Estimates, from a fitted model

Columns: ML-estimated fundamental gap [eV]; ML-estimated Young's modulus [GPa]; ML-estimated enthalpy of formation [eV per atom]; ML-estimated compression modulus [gigapascals]
BaGa1.8In0.2Se4 [Cccm] is 2.91, 46, -1.3, 31.6
Cr(CuSe)3 is 0.66, 73, -0.36, 61
In9AgSe14 is 1.29, 40, -0.59, 34.6
TlBa2Gd0.9Y0.1Cu2O7 is 1.52, 140, -2.1, 101
Sb2Se2O is 1.30, 44, -0.62, 34.6
Na2ReCl6 is 2.11, 20, -1.4, 18.2
Ca3Cu2(HO2)2 is 2.64, 100, -2.0, 70
Al0.43In0.57CuS2 is 2.15, 78, -0.79, 80
Zn3Si3Ag6Ru2S16 is 2.17, 62, -0.58, 60
La1.97Eu0.03O2S is 4.49, 130, -3.6, 101
Mg2MoSO7 is 4.72, 65, -2.3, 45.3
La2O2CN2 is 4.30, 75, -2.3, 106
Al0.9Ga0.1As0.559Sb0.441 is 1.58, 90, -0.42, 66
Cd4OSe2Te is 1.17, 41, -0.74, 56
TiSe1.97S0.03 is 0.08, 56, -1.2, 38.1
Ga0.5Al1.5GePbSe6 is 2.03, 43, -0.69, 31.6
orthorhombic BaBeHfSe4 [Fdd2] is 2.07, 55, -1.6, 41.2
CaMo0.78W0.22O4 is 4.30, 90, -2.7, 81
BaRb2GeSe4 is 2.72, 27, -1.4, 21.0
tetragonal Ca0.27Sr0.73WO4 [I41/a] is 4.88, 90, -2.8, 73
Mn1.5Ba0.5VSbO6 is 1.76, 150, -2.3, 119
GaO8Ta4 is 0.44, 220, -2.6, 202
Ca2MgCd2Sr4As6 is 1.37, 74, -1.1, 46.4
In1.85Cu0.06Se2.94 is 1.48, 38, -0.61, 32.7